Machine-learning estimates, not calculations

When Cl on C's site next to Cl on C's site in 4H-SiC in P63mc is calculated with estimated hybrid DFT (HSE06) (remark: shallow levels aren't counted), the transition level ε(1+/0) measured from the VBM is 2.39 eV.